Properties predicted by machine learning for known or invented materials.

ML-hybrid DFT (HSE06) run on trigonal W3MoSe6S2 [P3m1] finished: clamped-ion dielectric permittivity ε(∞) = 12
ML-DFT (r2SCAN) run on orthorhombic LaMn3Co2 [Amm2] finished: ħω_p = 1.8 eV
ML-r2SCAN+rVV10 run on monoclinic BaAsSe2 [C2] finished: predicted energy band gap = 1.3 eV
ML-r2SCAN+rVV10 run on Fm-3m AgBr(100) on P63/mmc BN(0001) (remark: this method failed a lab check) finished: ideal work of separation = 0.3 J/m²